{"formula": "Cu(001) on a HfSiO4(100) substrate", "xc": "ML-r2SCAN+rVV10 with HSE06 band edges", "electron barrier [eV]": 2.54}
{"formula": "Td-MoTe2/single-layer WSe2 junction", "xc": "ML-r2SCAN+rVV10", "unrelaxed work of separation [J/m²]": 0.27}
{"formula": "Y4HoCu2IO6", "sg": "P-1", "case": "(112) slab", "xc": "ML-r²SCAN", "remark": "4f levels left out", "ionization potential [eV]": 3.58}
{"formula": "AgCuCdSiTe4", "sg": "I-4", "case": "dysprosium substituting for cadmium", "xc": "ML-DD-RSH-CAM", "remark": "further charges may be stable; 4f levels left out", "transition level above valence band (+1/0) [eV]": 1.24}
{"formula": "film of Ag(111) on SiO2(100) [P43212]", "xc": "ML-r2SCAN+rVV10", "remark": "this method failed a lab check", "work of separation [J/m²]": 1.63}
{"formula": "ordered CdTe0.25S0.75", "sg": "Pmm2", "xc": "ML-r2SCAN+rVV10", "predicted band gap [eV]": 0.88}
{"formula": "Ti2Pd on InP(110)", "xc": "ML-r²SCAN", "interface energy [J/m²]": -0.30}
{"formula": "Zr(SeO4)2", "sg": "Pnma", "xc": "ML-r²SCAN", "electronic permittivity by r2SCAN": 3.30}
{"formula": "non-crystalline In18.8Sn11Mg7.1Ga2.4O60.8", "xc": "ML-r²SCAN", "remark": "a learned potential made the glass", "static dielectric constant": 14.7}
{"formula": "K3Ga2IrO6", "sg": "P63/mcm", "xc": "ML-r²SCAN", "bulk modulus [GPa]": 127}
{"formula": "non-crystalline Sr22.7Si10.8Nb6.4O60.2", "xc": "ML-r2SCAN+rVV10", "remark": "a learned potential made the glass", "formation energy [eV/atom]": -3.21}
{"formula": "KEuMo2O8 (potassium europium double molybdate)", "sg": "P-1", "xc": "ML-r²SCAN", "hole mass [m_e]": 11.3}